P63/mmc MoS2(0001) on Pnma Ca2Sn(001) / ML-r²SCAN+rVV10 with HSE06 band edges / VBO (MoS$_2$ relative to Ca$_2$Sn): -1.2 eV